Compound	Space group	System	Theory	Remark	Result
MgEr on ZnO(10-10)	-	-	ML-r2SCAN	-	γ_int -6.69 J m-2
Cs4GeO4	P2_1/c, no. 14	(001) face, from the bulk band edges	ML-HSE06	-	ionization energy 3.24 eV
a-La42Se32As26	-	-	ML-r²SCAN+rVV10	a learned potential made the glass	volumetric mass density 5.82 g/cm³
Cmcm Ca3VN3(001) on R-3m YOF(01-12), fit 2	-	-	ML-r²SCAN+rVV10 with HSE06 band edges	-	VBM of Ca3VN3 relative to YOF 3.66 eV
Y2Th2O7	P21/m	(010) surface, from the bulk band edges	ML-r2SCAN	-	ionization energy 5.63 eV
CaYTe2	P6_3/mmc, no. 194	-	ML-HSE06	-	estimated bandgap 0.00 eV
BaCuIn6	P4/mmm	neutral Ba vacancy, Ba-rich	ML-r2SCAN	-	energy of formation 3.12 eV
a-ZnO-GeO2-Ga2O3 (molar ratio 55.4:42.1:2.6)	-	-	ML-r2SCAN	a learned potential made the glass	static relative permittivity ε_r 10.7
Rb2VCu2Bi5	Fd-3m, no. 227	(331) face	ML-r²SCAN+rVV10	-	surface formation energy 0.46 J m-2
BaCa5O6	C2/m, no. 12	interstitial Ba (Ba(i)), growth conditions giving the lowest defect formation energy	ML-r²SCAN with HSE06 band edges	further charges may be stable	ΔH_f (E_F = E_VBM + E_g/2) 5.57 eV
monolayer PtTe2 on Ru(10-10)	-	-	ML-r²SCAN+rVV10 with HSE06 band edges	this method failed a lab check	electron injection barrier 1.10 eV
Cu5Au4Al	P-1, no. 2	-	ML-r²SCAN+rVV10	-	estimated bandgap 0.00 eV
cubic SrF2(110) with a tetragonal Cu2CdSiTe4(110) overlayer	-	-	ML-r²SCAN+rVV10 with HSE06 band edges	-	VBM of Cu2CdSiTe4 relative to SrF2 4.86 eV
Ba7SnW8C24	P1, no. 1	-	ML-HSE06	-	estimated bandgap 0.00 eV
AgBiO2	C2/m	-	ML-r2SCAN	-	electron effective mass m* 0.53 m_e
Ga3Ta/amorphous HfSiO4 stack, with 4.5 interfacial O atoms per nm²	-	-	ML-r2SCAN	a learned potential made the glass; this method failed a lab check	WF_eff 4.73 eV
Ag2CdGeSe4	Pc, no. 7	-	ML-r2SCAN	-	high-frequency dielectric constant ε_∞ (r2SCAN) 8.1
GdHf2P2	C2/m, no. 12	(11-1) face	ML-r2SCAN	-	electron work function 3.39 eV
B2 HoRh(110) contact to tetragonal BaMoO4(101)	-	-	ML-r²SCAN+rVV10 with HSE06 band edges	this method failed a lab check; 4f levels left out	electron injection barrier 0.37 eV
BL Ta4Co2PdS12	-	-	ML-r²SCAN+rVV10	this method failed a lab check	ideal work of separation 0.337 J m-2
ThFe2H2	P6/mmm, no. 191	-	ML-r2SCAN	-	intrinsic resistivity at 300 K 35.8 μΩ-cm
a-Si0.95La0.05O1.39N0.39	-	-	ML-r²SCAN+rVV10	a learned potential made the glass	energy of formation -2.51 eV per atom
Ba5Gd8Zn4O21	I4/m, no. 87	-	ML-r2SCAN	without LO-TO splitting	ω_max(Γ) 593 1/cm
amorphous Ta39Si39Al22 oxide	-	-	an ML model of a learned potential	-	volumetric mass density 4.22 g/cm³
amorphous SiO2/HfO2 with a mixed-oxide dipole layer (50% Be, 50% Nb)	-	-	ML-r2SCAN	a learned potential made the glass; this method failed a lab check; the HfO2 is largely crystalline	ΔV_th -0.029 V
Na2BeNiH8	Pmn2_1, no. 31	-	ML-r2SCAN	-	electron effective mass m* 0.66 m_e
BaB4Sb2O12	I4/m, no. 87	-	ML-HSE06	-	high-frequency dielectric constant ε_∞ 2.99
monolayer ZrNCl on V(100)	-	-	ML-r²SCAN+rVV10 with HSE06 band edges	this method failed a lab check	electron injection barrier -0.20 eV
Mg3Rh2In	Fd-3m, no. 227	-	ML-r2SCAN	-	intrinsic resistivity at 300 K 29.4 μΩ-cm
Bi(0001) on SnO2(101) (rutile structure)	-	-	ML-r²SCAN+rVV10 with HSE06 band edges	-	electron injection barrier -0.22 eV
C10H11ClO3	Pm	-	ML-r²SCANh	-	high-frequency dielectric constant ε_∞ 2.62
Na3Ni3Sn4	I-43d	Sn and Na on each other's sites, charge: 0	ML-r2SCAN	-	E_f (close antisite pair) 1.26 eV